Machine-learning estimates, not calculations

## Fm-3m TaN(100) on I4/mcm Ta2Si(101)
surrogate r2SCAN+rVV10 results
interface separation energy: 3.5 J m⁻²

## L12 Ni<sub>3</sub>Si (100)/cubic CoAl (100)
surrogate r2SCAN+rVV10 results
interface separation energy: 5.06 J m⁻²

## zinc-blende ZnTe (100)/tetragonal PrSF (001)
surrogate r2SCAN+rVV10 results
interface separation energy: 0.39 J m⁻²

## cubic Li<sub>2</sub>Te (111)/hexagonal Ba<sub>4</sub>Ta<sub>2</sub>O<sub>9</sub> (0001)
surrogate r2SCAN+rVV10 results
interface separation energy: 0.9 J m⁻²

## B1 KI (100)/trigonal GeO<sub>2</sub> (10-11)
surrogate r2SCAN+rVV10 results
interface separation energy: 0.44 J m⁻²

## cubic TiC (100)/C15 LuIr<sub>2</sub> (110)
surrogate r2SCAN+rVV10 results
interface separation energy: 3.14 J m⁻²

## tetragonal Ti<sub>5</sub>Si<sub>4</sub> (101)/AuCu3-type TmIn<sub>3</sub> (110)
surrogate r2SCAN+rVV10 results
interface separation energy: 2.41 J m⁻²

## cubic CoSi<sub>2</sub> (110)/Ruddlesden-Popper Ca<sub>3</sub>Ti<sub>2</sub>O<sub>7</sub> (100)
surrogate r2SCAN+rVV10 results
remark: this method failed a lab check: work of separation
interface separation energy: 1.05 J m⁻²

## orthorhombic Y<sub>4</sub>C<sub>5</sub> (100)/cubic ZrRu (110)
surrogate r2SCAN+rVV10 results
interface separation energy: 2.14 J m⁻²

## orthorhombic LaScO<sub>3</sub> (001)/hexagonal InGaO<sub>3</sub> (0001)
surrogate r2SCAN+rVV10 results
interface separation energy: 2.14 J m⁻²

## tetragonal CdZnTe<sub>2</sub> (001) [zincblende (100)]/orthorhombic CuSbS<sub>2</sub> (001)
surrogate r2SCAN+rVV10 results
interface separation energy: 0.48 J m⁻²

## Co(0001) on SiC(10−10) (4H structure)
surrogate r2SCAN+rVV10 results
remark: this method failed its lab check
work of interfacial separation per unit area: 3.33 J m⁻²

## tetragonal CuAl<sub>2</sub> (110)/orthorhombic RuB<sub>2</sub> (001)
surrogate r2SCAN+rVV10 results
interface separation energy: 3.75 J m⁻²

## WO<sub>3</sub> (001) covered by CuZn (110)
surrogate r2SCAN+rVV10 results
remark: this method failed a lab check: a work of adhesion's change between two substrates
work of interfacial separation per unit area: 0.76 J m⁻²

## trigonal BaMg<sub>2</sub>Bi<sub>2</sub> (0001)/tetragonal AgYTe<sub>2</sub> (101)
surrogate r2SCAN+rVV10 results
interface separation energy: 0.6 J m⁻²

## cubic V<sub>3</sub>Si (111)/AuCu3-type TmIn<sub>3</sub> (111)
surrogate r2SCAN+rVV10 results
interface separation energy: 3.1 J m⁻²

## tetragonal Nb<sub>5</sub>Si<sub>3</sub> (101)/face-centered cubic Ag (111)
surrogate r2SCAN+rVV10 results
interface separation energy: 2.52 J m⁻²

## cubic KMgF<sub>3</sub> (100)/cubic BaS (100)
surrogate r2SCAN+rVV10 results
interface separation energy: 0.5 J m⁻²

## L12 HfIr<sub>3</sub> (111)/fcc Pd (100)
surrogate r2SCAN+rVV10 results
interface separation energy: 4.46 J m⁻²

## orthorhombic Co<sub>2</sub>Si (101)/hexagonal Ru (10-10)
surrogate r2SCAN+rVV10 results
interface separation energy: 5.44 J m⁻²

## Rh(001) on ZrO2(−111) (baddeleyite structure)
surrogate r2SCAN+rVV10 results
remark: this method failed a lab check: a work of adhesion's change between two substrates
work of interfacial separation per unit area: 1.64 J m⁻²

## I4/mmm Y2BiO2(001) on Pbam Ru5Si3(100)
surrogate r2SCAN+rVV10 results
interface separation energy: 2.79 J m⁻²

## cubic MgSe (100)/SiO<sub>2</sub> (001) [I-42d]
surrogate r2SCAN+rVV10 results
interface separation energy: 1.15 J m⁻²

## orthorhombic ZrSi (001)/monoclinic GdNbO<sub>4</sub> (010)
surrogate r2SCAN+rVV10 results
remark: this method failed a lab check: work of separation
interface separation energy: 1.44 J m⁻²

## P4/mmm MnIr(112) on Ibam Ti6Ge5(010)
surrogate r2SCAN+rVV10 results
interface separation energy: 4.21 J m⁻²

## orthorhombic ScSi (111)/GaSe (0001) [P6<sub>3</sub>/mmc]
surrogate r2SCAN+rVV10 results
remark: this method failed a lab check: work of separation
interface separation energy: 0.44 J m⁻²

## P-31m BaSb2O6(10-12) on Pnma BaCO3(101)
surrogate r2SCAN+rVV10 results
interface separation energy: 1.04 J m⁻²

## Fm-3m ScSb(100) on P6/mmm ScB2(11-20)
surrogate r2SCAN+rVV10 results
interface separation energy: 1.76 J m⁻²

## η′-Cu<sub>6</sub>Sn<sub>5</sub> (100)/α-Ta (110)
surrogate r2SCAN+rVV10 results
interface separation energy: 3.15 J m⁻²

## orthorhombic GeAsSe (001)/orthorhombic MgTi<sub>2</sub>O<sub>5</sub> (110)
surrogate r2SCAN+rVV10 results
interface separation energy: 0.33 J m⁻²

## R-3m KDyS2(10-11) on Pnma GeSe(100)
surrogate r2SCAN+rVV10 results
interface separation energy: 0.36 J m⁻²

## rhombohedral KNdTe<sub>2</sub> (10-14)/orthorhombic Ca<sub>2</sub>Ge (100)
surrogate r2SCAN+rVV10 results
interface separation energy: 0.74 J m⁻²